Within ML-r2SCAN meta-GGA, Ba2 Ge2 Ni1 Pd1 (space group P-6m2, no. 187) is found to have a formation energy of -0.59 eV per atom. Within ML-r2SCAN meta-GGA, the (11-20) facet of Pt1 Sn2 Sr6 (space group P-62m, no. 189) is found to have a surface energy of 0.51 J/m². P-43m Cu3VS4(110) on Pnna SnWO4(010) was studied in ML-r2SCAN+rVV10 with HSE06 band edges, where its valence offset (film less substrate) equals 0.58 eV. Within ML-r2SCAN meta-GGA, As2 S4 Sb1 Si3 W2 (space group P312, no. 149) is found to have a hole mass of 0.73 m_e. amorphous SiO2/HfO2 with a mixed-oxide dipole layer (50% Ba, 50% Sr) was studied in ML-r2SCAN meta-GGA (remark: a learned potential made the glass; this method failed a lab check; the HfO2 is largely crystalline), where its threshold shift equals -1.289 V. The (101) facet of Au2 Ca4 Co1 (space group Fmmm, no. 69) was studied in ML-r2SCAN meta-GGA, where its work function equals 2.77 eV. Within an ML model of the study of adsorption in HSE06+D4 (starting from r2SCAN+rVV10's structures), the (10-10) facet of S1 Sn1 Zn1 (space group P3, no. 143) is found to have an adsorption energy of S by HSE06+D4 of -0.46 eV. Within ML-HSE06 hybrid DFT, a neutral vacancy on the O sublattice in C3 Mn3 N2 O5 (space group P-1, no. 2) (O-rich) is found to have a formation energy of 4.06 eV. Within ML-r2SCAN with HSE06 band edges, a MoAl5 contact on Ge(110) (remark: this method failed a lab check) is found to have an electron barrier of 0.54 eV. Within ML-r2SCAN+rVV10 with HSE06 band edges, a Be(0001)/MgO(001) (rock salt type) stack is found to have an electron barrier of 5.00 eV. Within ML-r2SCAN meta-GGA, a neutral Ca vacancy in BaCa3Zn2 (space group P4mm) (Ca-rich) is found to have a formation energy of 1.17 eV. Vanadium on the Ba site in Ba2 O7 V2 (space group C2/m, no. 12) was studied in ML-r2SCAN with HSE06 band edges (remark: further charges may be stable), where its transition level above valence band (+1/0) equals 3.57 eV. Within ML-r2SCAN meta-GGA, As1 La1 O1 Zn1 (space group R-3m, no. 166) (T = 300 K) is found to have an isotopically pure lattice thermal conductivity of 6.7 W/(m K). Rb on the Zr site in As2 Rb2 Zr1 (space group Pnma, no. 62) was studied in ML-DD-RSH-CAM (remark: further charges may be stable), where its transition level above valence band (+1/0) equals 0.58 eV. La13 O24 Tl3 (space group C2, no. 5) was studied in ML-r2SCAN and HSE06, where its electronic permittivity equals 4.11. Within ML-r2SCAN+rVV10, the ZrN(100) (Fm-3m)/Ge(111) (Fd-3m) interface (remark: this method failed a lab check) is found to have a work of separation of 1.78 J/m². the interface of LaSc0.75Ga0.25O3 with AgNb0.75Ta0.25O3 grown on YInO3(001) was studied in an ML model of a dielectric-dependent hybrid + SOC (remark: this method failed a lab check), where its electron barrier from the first layer into the second equals -3.18 eV. A neutral vacancy on the O sublattice in Co1 Ge1 Ni1 O4 (space group P4122, no. 91) (O-rich) was studied in ML-r2SCAN meta-GGA, where its formation energy equals 4.45 eV. the interface of PbSnO3 with SrZrO3 grown on Ba0.5Pb0.5ZrO3(001) was studied in an ML model of a dielectric-dependent hybrid + SOC (remark: this method failed a lab check), where its hole barrier from the first layer into the second equals 0.90 eV. the Lu2O3/InP insulator-semiconductor interface was studied in ML-r2SCAN with hybrid band edges (remark: a learned potential made the glass; this method failed a lab check), where its electron barrier equals 2.28 eV. Within ML-r2SCAN+rVV10, UPu4S10 (space group C2/m) is found to have a formation energy of -1.85 eV per atom. the KBr(100) (Fm-3m)/C(110) (Fd-3m) interface was studied in ML-r2SCAN+rVV10 (remark: this method failed a lab check), where its work of separation equals 0.28 J/m². Within ML-r2SCAN+rVV10 with HSE06 band edges, the La4O4Se3(100) (Amm2)/Ca3GeO(110) (Imma) heterojunction is found to have a valence offset (film less substrate) of -2.01 eV. Ta2AlC on 6H-SiC(0001) was studied in ML-r2SCAN with HSE06 band edges (remark: this method failed a lab check), where its electron barrier equals 0.00 eV.